Estimates for ideal, clean interfaces

Calculations on La(111) on BaO-ended BaZrO3(001) (cubic perovskite structure) with ML-predicted r2SCAN+rVV10 (remark: this method failed a lab check: a work of adhesion's change between two substrates) yield a work of separation of 1.1 J/m^2. Calculations on Pm-3m VIr₃ (100) deposited on Fd-3m ScNi₂ (100) with ML-predicted r2SCAN+rVV10 yield a work of separation of 4.7 J/m^2. With ML-predicted r2SCAN+rVV10, we obtain for Fm-3m ZrB₁₂ (100) deposited on P2₁/c Pd₇Se₂ (10-1) a work of separation of 3.5 J/m^2. With ML-predicted r2SCAN+rVV10, we obtain for Mo(110) on TiAl-ended Ti3AlN(001) (antiperovskite structure) (remark: this method has passed no lab check, and failed one on pairs that react) a work of separation of 3.9 J/m^2. With ML-predicted r2SCAN+rVV10, we obtain for P42/n Nb3Si(100) on P-6m2 WN(10-10) a work of separation of 2.8 J/m^2. Calculations on P2₁3 PtAl (100) deposited on I4/mcm W₅Si₃ (100) with ML-predicted r2SCAN+rVV10 yield a work of separation of 3.1 J/m^2. Calculations on the Ti-terminated Ti₅Si₃ (10−11)/NiAl (110) interface with ML-predicted r2SCAN+rVV10 (remark: this method has passed no lab check, and failed one on pairs that react) yield a work of separation of 3.2 J/m^2. Calculations on R-3m KDyS₂ (0001) deposited on I4₁/amd YVO₄ (100) with ML-predicted r2SCAN+rVV10 yield a work of separation of 0.3 J/m^2. With ML-predicted r2SCAN+rVV10, we obtain for P6₃/mmc Re (10-10) deposited on Cmcm TaB (111) a work of separation of 5.4 J/m^2. With ML-predicted r2SCAN+rVV10, we obtain for P-3m1 SnSe₂ (0001) deposited on Cmcm DyCl₃ (021) a work of separation of 0.1 J/m^2. Calculations on F-43m ScAuSn(110) on Cmcm Ta3N5(023) with ML-predicted r2SCAN+rVV10 yield a work of separation of 1.7 J/m^2. With ML-predicted r2SCAN+rVV10, we obtain for P6/mmm LaZn₅ (0001) deposited on P-4m2 HgCdTe₂ (001) [zincblende (100)] (remark: this method failed a lab check: work of separation) a work of separation of 1.1 J/m^2. Calculations on the Ti₂N (110)/Pt (111) interface with ML-predicted r2SCAN+rVV10 (remark: this method has passed no lab check, and failed one on pairs that react) yield a work of separation of 4.9 J/m^2. Calculations on Fm-3m LuN(100) on Cmc21 Mg2PN3(100) with ML-predicted r2SCAN+rVV10 yield a work of separation of 0.9 J/m^2. Calculations on Fm-3m Rb2S(110) on Pnna BiTaO4(010) with ML-predicted r2SCAN+rVV10 yield a work of separation of 0.9 J/m^2. With ML-predicted r2SCAN+rVV10, we obtain for Pm-3m TiRu (100) deposited on Fm-3m SrCl₂ (111) (remark: this method failed a lab check: work of separation) a work of separation of 0.8 J/m^2. With ML-predicted r2SCAN+rVV10, we obtain for Im-3m Ta (110) deposited on Pm-3n Mo₃Si (111) a work of separation of 4.6 J/m^2. With ML-predicted r2SCAN+rVV10, we obtain for the YB₂ (10−11)/Bi (0001) interface (remark: this method has passed no lab check, and failed one on pairs that react) a work of separation of 1.3 J/m^2. With ML-predicted r2SCAN+rVV10, we obtain for Im-3m Ra (110) deposited on P-6m2 MoP (10-10) a work of separation of 2.1 J/m^2. Calculations on Fd-3m LiGa (100) deposited on P4/mbm Mo₃B₂ (100) with ML-predicted r2SCAN+rVV10 yield a work of separation of 3.4 J/m^2. With ML-predicted r2SCAN+rVV10, we obtain for P63/mmc YCuO2(10-10) on Fm-3m PrN(100) a work of separation of 1.1 J/m^2. Calculations on P6/mmm SrPd₅ (11-21) deposited on Pm-3m Ti₃AlN (110) with ML-predicted r2SCAN+rVV10 yield a work of separation of 4.5 J/m^2. With ML-predicted r2SCAN+rVV10, we obtain for Fm-3m Ni (110) deposited on I4₁/amd TbAsO₄ (100) (remark: this method failed a lab check: work of separation) a work of separation of 1.3 J/m^2. Calculations on Fm-3m Rb2S(111) on Fm-3m SrF2(111) with ML-predicted r2SCAN+rVV10 yield a work of separation of 0.2 J/m^2.